Estimated by a model fitted to DFT

estimated r2SCAN gives interstitial lutetium diffusion in GaN (P63mc) (wurtzite, charge +3) a migration barrier of 1.48 eV.
ML-predicted r2SCAN gives Ag atom at an interstitial site with charge +2 in GaAs (zinc-blende) a migration barrier of 0.48 eV.
surrogate r2SCAN predicts that interstitially diffusing Ar, q = 0 in crystalline InGaZnO4, with Ga and Zn ordered in rows has a migration barrier of 0.98 eV.
ML-HSE06 predicts that Ag_int with charge -1 in polar orthorhombic HfO2 has a long-range migration barrier of 1.2 eV.
ML-predicted r2SCAN predicts that Pd_int^+1 in GeO2 (P3121) (α-quartz) has a long-range migration barrier of 0.51 eV.
ML-predicted r2SCAN gives mobile interstitial P [0] in zinc-blende AlAs a migration barrier of 0.92 eV.
surrogate r2SCAN predicts that W substituting Si and migrating via a Si vacancy [+3] in 3C-SiC has a long-range migration barrier of 5.33 eV.
surrogate r2SCAN gives interstitial Se atoms with charge -2 in ZrO2 (monoclinic) a migration energy of 2.05 eV.